Estimates, from a fitted model

Columns: ML-estimated formation enthalpy [eV/atom]; ML-estimated Debye characteristic temperature [K]; ML-estimated melting point [K]; ML-estimated modulus of rigidity [GPa]; ML-estimated incompressibility [gigapascals]
Ga2CuO4 is -1.85, 517, 1599, 70, 181
YbNa3 is 0.03, 138, 502, 3.6, 9.5
PrNi4 is -0.27, 317, 1520, 52, 130
CsAgSe is -0.83, 142, 1003, 10, 21.5
DyOF is -4.22, 403, 2429, 72, 143
TiF0.6I1.4 is -1.58, 166, 1105, 15, 22.9
Cs2CdAs2Se5 is -0.70, 139, 830, 9, 16.4
Zn0.95Ca0.05O is -1.86, 411, 1965, 40, 135
hexagonal I5Bi2 [P6_3cm] is -0.39, 107, 663, 7.0, 12.1
Eu6MnPb2O14 is -2.80, 330, 1834, 55, 133
Ti2Rh3 is -0.76, 348, 1806, 70, 208
CrHgO4 is -1.23, 225, 889, 17, 54
KMn(SO4)2 is -1.84, 352, 949, 21, 32.3
Ga2Mo6S6 is -0.64, 278, 1375, 32, 58
Mo3Pd is -0.01, 366, 1982, 90, 261
Sr6Nd3Nb2O16 is -3.34, 405, 2352, 60, 118
monoclinic H2F3 [C2/m] is -1.35, 230, 150, 4.9, 9.4
BaPr2Co2O7 is -2.64, 400, 1854, 72, 130
WTa2O6 is -2.68, 436, 2054, 100, 222
rhombohedral Nb3.2Ni9.8 [R-3m] is -0.33, 402, 1667, 80, 209
Ti3Nb4V is -0.04, 252, 1763, 33, 134
PrNbO4 is -3.39, 391, 1984, 51, 132
Ni2Bi is 0.04, 217, 1126, 36, 114
IrISe is -0.25, 164, 1191, 22, 37.7